Machine-learning estimates, not calculations

At the surrogate r2SCAN+rVV10 level, Ba<sub>2</sub>ZnSb<sub>2</sub>(011) deposited on hexagonal molybdenum disulfide (0001) shows a work of separation of 0.38 J/m².